Estimated by a model fitted to DFT

| compound | theory | remark | W_sep [J/m²] |
|---|---|---|---|
| Cu(001)–La-terminated La2SiO5(010) interface | surrogate r2SCAN+rVV10 | this method failed a lab check: a work of adhesion's change between two substrates | 1 |
| Ba(110)–Sr-terminated SrHfO3(101) interface | surrogate r2SCAN+rVV10 | this method failed a lab check: a work of adhesion's change between two substrates | 0.9 |
| P63/mmc NiSb(10-11) on Im-3m V(111) | surrogate r2SCAN+rVV10 | - | 4.1 |
| Pm-3m Ti3AlC(110) on P-3m1 Ba3MgNb2O9(11-20) | surrogate r2SCAN+rVV10 | this method failed a lab check: work of separation | 2.4 |
| RuAl(110)–RuO2(100) interface | surrogate r2SCAN+rVV10 | this method has passed no lab check, and failed one on pairs that react | 3.1 |
| Na(110)–Ti5Si3(10−10) interface | surrogate r2SCAN+rVV10 | this method has passed no lab check, and failed one on pairs that react | 1.2 |
| trigonal Ti2O(0001)/hexagonal Hf5Al3N(10-10) interface | surrogate r2SCAN+rVV10 | - | 4 |
| cubic PmPo(100)/cubic TaIr3(100) interface | surrogate r2SCAN+rVV10 | - | 3 |